Estimates from a network trained on simulations for real and hypothetical materials (not calculations):

According to ML-r2SCAN with HSE06 band edges, W on Ta's site in AlTaO4 (I41md) (remark: further charges may be stable) has a (+1/0) donor level above the valence band of 2.76 eV.

At the ML-r2SCAN+rVV10 with HSE06 band edges level, monolayer GaS on Cu(100) (remark: this method failed a lab check) shows an n-type Schottky barrier height of 0.59 eV.

At the ML-r²SCAN level, the (011) face of V$_{6}$Ni$_{5}$N$_{4}$O$_{30}$ (P1) shows a surface formation energy of 0.40 J m⁻².

According to ML-HSE06+SOC, Zn$_{0.375}$Cd$_{0.625}$S$_{0.5625}$Se$_{0.4375}$/InAlAs (18.75% In) on a (110) In$_{0.8125}$Ga$_{0.1875}$P substrate (remark: this method failed a lab check) has a VBO (Zn$_{0.375}$Cd$_{0.625}$S$_{0.5625}$Se$_{0.4375}$ relative to In$_{0.1875}$Al$_{0.8125}$As) of -0.87 eV.

According to ML-r²SCAN, amorphous Si–Ta–Sc–O (19.5 at.% Si, 9.1 at.% Ta, 3.9 at.% Sc and 67.5 at.% O) (remark: a learned potential made the glass) has a formation energy E$_{f}$ of -3.00 eV atom⁻¹.

According to ML-r2SCAN+rVV10 with HSE06 band edges, I41/amd Sn(100) on I-43d Bi4Si3O12(110) (remark: this method failed a lab check) has an n-type Schottky barrier height of 1.93 eV.

At the ML-r2SCAN+rVV10 level, LiCl(110) covered by Ir(111) (remark: this method failed a lab check) shows a work of separation of 0.63 J m⁻².

At the ML-r²SCAN level, AgB$_{3}$As$_{2}$Se$_{2}$ (P$\bar{4}$m2) shows a high-frequency relative permittivity of 9.3.

At the ML-r²SCAN level, CdZn26S27 (F-43m) shows a shear modulus of elasticity of 34.0 GPa.

At the ML-r²SCAN level, amorphous Si30Ge63S7 (remark: a learned potential made the glass) shows a static relative permittivity of 18.8.

At the ML-r2SCAN+rVV10 level, bilayer Pd$_{2}$TlS$_{3}$ (remark: this method failed a lab check) shows a work of separation of 0.501 J m⁻².

At the ML-r2SCAN+rVV10 level, NaZr$_{6}$SnC$_{2}$Se$_{2}$O$_{8}$ (P2$_{1}$/c) shows an E$_{form}$ of -2.60 eV atom⁻¹.